Estimated by a model fitted to DFT

{"compound": "monoclinic HfO2", "space_group": "P21/c", "system": "Sn on Hf's site next to interstitial Fe", "method": "ML-hybrid DFT (HSE06)", "pairing energy (Sn_Hf⁰ + Fe_i⁺¹ -> (Sn_Hf-Fe_i)⁺¹, positive = bound) [eV]": 0.17}
{"compound": "3C-SiC", "space_group": "F-43m, No. 216", "system": "nearest-neighbor Pt_Si–Cl_C pair", "method": "ML-estimated hybrid DFT (HSE06)", "pairing energy (Cl_C⁺³ + Pt_Si⁻¹ -> (Cl_C-Pt_Si)⁺², positive = bound) [eV]": 2.43}
{"compound": "alpha-Al2O3", "space_group": "R-3c, No. 167", "system": "nearest-neighbor Na_i–Be_Al pair", "method": "ML-hybrid DFT (HSE06)", "pairing energy (Be_Al⁻¹ + Na_i⁺¹ -> (Be_Al-Na_i)⁰, positive = bound) [eV]": 1.01}